Estimates from a network trained on simulations for possibly hypothetical materials (not simulated directly).

[ML-r2SCAN+rVV10 shifted to the HSE06 gap] AlGa2SbTe6 (P1): α at 589 nm (direct transitions only) = 12 per μm